ML-r2SCAN+rVV10 predicts that a film of BN(110) (F4̄3m) on AgAlTe₂(110) (I4̄2d) (remark: this method failed a lab check) has a separation work of 0.4 J/m².

ML-r2SCAN+rVV10 gives a film of MoO₂(101̄) (P2₁/c) on InS(010) (Pnnm) (remark: this method failed a lab check) a separation work of 1.1 J/m².

ML-r2SCAN+rVV10 gives a film of Na₂S₅(110) (Pnma) on PbTiO₃(100) (Pm3̄m), lattice match 3 (remark: this method failed a lab check) a separation work of 0.5 J/m².

ML-r2SCAN+rVV10 gives a film of BaTiO₃(112̄0) (R3m) on CaUO₄(011̄2) (R3̄m) (remark: this method failed a lab check) a separation work of 1.3 J/m².

ML-r2SCAN+rVV10 gives P4/mmm TiAl(110) on F-43m BAs(110) (remark: this method failed a lab check) a separation work of 2.2 J/m².

ML-r2SCAN+rVV10 gives a film of MoC(101̄0) (P6̄m2) on CoAsS(010) (Pca2₁) (remark: this method failed a lab check) a separation work of 1.9 J/m².

ML-r2SCAN+rVV10 predicts that a film of YSi₂(103) (I4₁/amd) on Al₆Ge₅(101̄1) (R3̄c) (remark: this method failed a lab check) has a separation work of 1.5 J/m².

ML-r2SCAN+rVV10 gives a film of TaNi₂(110) (I4/mmm) on TaAs₂(100) (C2/m) (remark: this method failed a lab check) a separation work of 3.3 J/m².

ML-r2SCAN+rVV10 gives P3121 GaPO4(0001) on Fd-3m PrPt2(100), fit 3 (remark: this method failed a lab check) a separation work of 3.1 J/m².

ML-r2SCAN+rVV10 gives a film of BaSrTi₂O₆(100) (I4mm) [perovskite (110)] on ZnSb(100) (Pbca) (remark: this method failed a lab check) a separation work of 0.6 J/m².

ML-r2SCAN+rVV10 gives a film of Au(111) (Fm3̄m) on ZrH₂(112) (I4/mmm), lattice match 4 (remark: this method failed a lab check) a separation work of 2.4 J/m².

ML-r2SCAN+rVV10 predicts that a film of CdBr₂(0001) (P6₃mc) [4H polytype] on Lu(0001) (P6₃/mmc), lattice match 2 (remark: this method failed a lab check) has a separation work of 1.4 J/m².